Surrogate-model predictions

m-HfO2, nearest-neighbour pair of the F_i defect and interstitial Fe
functional: surrogate HSE06
charge-neutral pair binding energy: 2.9 eV

Hf0.5Zr0.5O2 in hafnia's polar orthorhombic form, with Hf and Zr in alternate (001) planes, Mg_Zr-W_Zr complex
functional: estimated HSE06
remark: shallow levels aren't counted
-3/-5 charge-state transition energy above the VBM: 5.31 eV

bixbyite In2O3 (Ia-3), Te on O's site next to Ti on In's site
functional: ML-HSE06
remark: shallow levels aren't counted
+7/+5 ionization level above the VBM: 0.42 eV

wurtzite AlN (P63mc), Na substituting for Al as a nearest neighbour of As on the N sublattice
functional: surrogate HSE06
association energy for As_N(+1) + Na_Al(-1) → As_N–Na_Al(0): 2.4 eV

4H-SiC, substitutional N on the C site with Nb at a site normally held by C as its nearest neighbour
functional: estimated HSE06
pair binding energy for a Fermi level at the conduction band's bottom: 0.82 eV

anatase TiO2, vacant Ti site adjacent to the Ti vacancy
functional: ML-predicted HSE06
remark: shallow levels aren't counted
thermodynamic charge transition level (0/-4) from the valence band: 1.92 eV

monoclinic ZrO2, C_O-Cr_i complex
functional: ML-HSE06
remark: shallow levels aren't counted
+8/+7 charge-state transition energy above the VBM: 1.9 eV

wurtzite ZnO, Cl_i-F_i pair
functional: ML-HSE06
Fermi-level-dependent binding energy at the valence band's top: 0.3 eV

rutile SnO2, complex of a single As atom replacing O and substitutional Ni on the Sn site at nearest-neighbour separation
functional: ML-HSE06
binding energy with the Fermi level at the valence band's top: 2.72 eV

rock-salt MgO, Hf on Mg's site next to O on Mg's site
functional: surrogate HSE06
Fermi-level-dependent binding energy at the valence band's top: -1.01 eV

hafnon, HfSiO4, nearest-neighbor pair of P substituting for Hf and Cd at a Hf site
functional: surrogate HSE06
stabilization energy of the pair in Cd_Hf(-2) + P_Hf(+1) → Cd_Hf–P_Hf(-1): 0.95 eV

zircon, ZrSiO4, oxygen vacancy next to a silicon interstitial
functional: estimated HSE06
remark: shallow levels aren't counted
position of the +4/+2 level above the VBM: 3.56 eV

hexagonal La2O3, nearest-neighbor pair of a titanium atom occupying a lanthanum site and silver on the lanthanum site
functional: ML-predicted HSE06
remark: shallow levels aren't counted
+2/+1 thermodynamic level (from VBM): 0.27 eV

zinc-blende AlAs, one Cl atom in an interstitial position paired with a vacant As site at nearest-neighbour distance
functional: ML-predicted HSE06
remark: shallow levels aren't counted
0/-1 charge-state transition energy above the VBM: 1.72 eV

Al2O3 (R-3c), As(i) [+3], corundum
functional: surrogate r2SCAN
migration barrier: 3.07 eV

rhombohedral LaAlO3, Br interstitial [-1]
functional: ML-r2SCAN
kinetic barrier to long-range diffusion: 1.25 eV

3C-GaP, complex of Se in place of one P atom and a missing P atom
functional: ML-estimated HSE06
remark: shallow levels aren't counted
ε(+2/0) above the valence band maximum: 0.79 eV

silicon, Cu at an interstitial site with a single Si interstitial as its nearest neighbour
functional: surrogate HSE06
fixed-charge binding energy for Cu_i(0) + Si_i(0) → Cu_i–Si_i(0): 1.43 eV

zinc-blende GaAs (F-43m), nearest-neighbor pair of a vacancy on the As site and La replacing a Ga atom
functional: ML-HSE06
complex binding energy, La_Ga(0) + v_As(-1) → La_Ga–v_As(-1): 1.09 eV

alpha-Ge, one Zn atom in place of a host Ge atom with P at a site normally held by Ge as its nearest neighbour
functional: surrogate HSE06
complex binding energy for total charge -1: 0.9 eV

α-quartz SiO2, Na_Si-H_i pair
functional: surrogate HSE06
pair binding energy at total charge -2: 4.21 eV

quartz-type GeO2, S on the O site paired with a Cr interstitial
functional: ML-HSE06
complex binding energy for total charge +3: -0.97 eV

ZnSe, As_Se-V_Se pair [+3], zinc-blende
functional: surrogate r2SCAN
kinetic barrier to long-range diffusion: 1.56 eV

wurtzite BeO, Si_O substitutional defect in the first coordination shell of the F_O substitutional defect
functional: ML-estimated HSE06
binding energy with pair and constituents neutral: 4.77 eV

hexagonal BN, one Si atom in place of a host N atom paired with an interstitial C atom at nearest-neighbour distance
functional: ML-HSE06
remark: shallow levels aren't counted
ε(+3/+2) referenced to the valence band edge: 0.14 eV

ZnTe (F-43m), C hopping via vacancies, zinc-blende, on Zn's site, paired with a vacancy of Zn, charge 0
functional: ML-r2SCAN
migration barrier: 2.22 eV

zinc-blende InP, Zn on In's site next to interstitial Fe
functional: ML-HSE06
remark: shallow levels aren't counted
thermodynamic +1/0 level above the valence band: 0.59 eV

diamond, Cu_C substitutional defect in the first coordination shell of one O atom in an interstitial position
functional: ML-HSE06
equilibrium binding energy at the conduction band's bottom: -0.61 eV

litharge-type SnO, 1NN complex of the Ga-on-Sn substitution with the Hf_Sn substitutional defect
functional: estimated HSE06
remark: shallow levels aren't counted
(0/-1) level measured from the valence band maximum: 0.22 eV

wurtzite GaN, nearest-neighbour pair of the Fe_i defect and the Al-on-Ga substitution
functional: estimated HSE06
remark: shallow levels aren't counted
thermodynamic +3/+2 level above the valence band: 0.13 eV